## Pd3Ga4AuSr2 in P-4m2
ML-DFT (r2SCAN) results
unscreened Drude plasma frequency ħω_p: 4.98 eV

## Ga4Pd3NiSc2 in Pmn2_1
ML-DFT (r2SCAN) results
elastic constant C44: 41.7 GPa